# Output of a DFT surrogate for known or invented materials (not simulated directly)

With ML-DFT (r2SCAN), we obtain for non-crystalline Ge–As–Se (12 at.% Ge, 12 at.% As and 76 at.% Se) (remark: a learned potential made the glass) a static dielectric constant of 8.7.

Calculations on non-crystalline InSnLaOx (In:Sn:La = 72:18:10) with ML-DFT (r2SCAN) (remark: a learned potential made the glass) yield a static dielectric constant of 16.8.

With ML-DFT (r2SCAN), we obtain for non-crystalline TiHfMgOx (Ti:Hf:Mg = 61:20:19) (remark: a learned potential made the glass) a static dielectric constant of 23.8.

Calculations on non-crystalline ZrSiAlOx (Zr:Si:Al = 78:18:4) with ML-DFT (r2SCAN) (remark: a learned potential made the glass) yield a static dielectric constant of 18.6.

With ML-DFT (r2SCAN), we obtain for non-crystalline tin indium gallium oxide (Sn0.4In0.36Ga0.24O1.7) (remark: a learned potential made the glass) a static dielectric constant of 14.7.

With ML-DFT (r2SCAN), we obtain for non-crystalline In–Ga–Se (45 at.% In, 43 at.% Ga and 12 at.% Se) (remark: a learned potential made the glass) a static dielectric constant of 24.8.

With ML-DFT (r2SCAN), we obtain for amorphous Si81Mg11B8 oxide (remark: a learned potential made the glass) a static dielectric constant of 4.30.

With ML-DFT (r2SCAN), we obtain for non-crystalline TiAlTaOx (Ti:Al:Ta = 81:9:10) (remark: a learned potential made the glass) a static dielectric constant of 27.3.

Calculations on non-crystalline AlBSiSrOx (Al:B:Si:Sr = 53:22:18:7) with ML-DFT (r2SCAN) (remark: a learned potential made the glass) yield a static dielectric constant of 6.56.

Calculations on non-crystalline In–Ge–Se (12 at.% In, 36 at.% Ge and 52 at.% Se) with ML-DFT (r2SCAN) (remark: a learned potential made the glass) yield a static dielectric constant of 22.2.

With ML-DFT (r2SCAN), we obtain for non-crystalline TaHfTiNbOx (Ta:Hf:Ti:Nb = 35:32:23:10) (remark: a learned potential made the glass) a static dielectric constant of 20.5.

With ML-DFT (r2SCAN), we obtain for non-crystalline Ti-In-Lu-O-N (cation ratio Ti:In:Lu = 33:34:33, N/(N+O) = 0.1) (remark: a learned potential made the glass) a static dielectric constant of 20.2.

Calculations on non-crystalline As–Sb–Se (22 at.% As, 16 at.% Sb and 62 at.% Se) with ML-DFT (r2SCAN) (remark: a learned potential made the glass) yield a static dielectric constant of 16.5.

Calculations on non-crystalline Si–As–Te (37 at.% Si, 29 at.% As and 34 at.% Te) with ML-DFT (r2SCAN) (remark: a learned potential made the glass) yield a static dielectric constant of 13.6.

Calculations on non-crystalline HfAlMgOx (Hf:Al:Mg = 53:33:14) with ML-DFT (r2SCAN) (remark: a learned potential made the glass) yield a static dielectric constant of 14.9.

Calculations on non-crystalline HfMgOx (Hf:Mg = 54:46) with ML-DFT (r2SCAN) (remark: a learned potential made the glass) yield a static dielectric constant of 16.0.

With ML-DFT (r2SCAN), we obtain for non-crystalline ZnInHfSnOx (Zn:In:Hf:Sn = 59:19:12:10) (remark: a learned potential made the glass) a static dielectric constant of 15.3.

With ML-DFT (r2SCAN), we obtain for non-crystalline AlZrTiOx (Al:Zr:Ti = 56:32:12) (remark: a learned potential made the glass) a static dielectric constant of 15.2.

With ML-DFT (r2SCAN), we obtain for non-crystalline Al-Si-O-N (cation ratio Al:Si = 57:43, N/(N+O) = 0.2) (remark: a learned potential made the glass) a static dielectric constant of 7.34.

With ML-DFT (r2SCAN), we obtain for non-crystalline SiAlScOx (Si:Al:Sc = 74:16:10) (remark: a learned potential made the glass) a static dielectric constant of 5.02.

With ML-DFT (r2SCAN), we obtain for amorphous B73Ir27 oxide (remark: a learned potential made the glass) a static dielectric constant of 6.01.

Calculations on amorphous Zn44Ti30Ga26 oxide with ML-DFT (r2SCAN) (remark: a learned potential made the glass) yield a static dielectric constant of 16.6.

Calculations on non-crystalline ZnInBOx (Zn:In:B = 82:13:5) with ML-DFT (r2SCAN) (remark: a learned potential made the glass) yield a static dielectric constant of 12.6.

Calculations on non-crystalline Al-Bi-Hf-O-N (cation ratio Al:Bi:Hf = 41:31:28, N/(N+O) = 0.48) with ML-DFT (r2SCAN) (remark: a learned potential made the glass) yield a static dielectric constant of 19.6.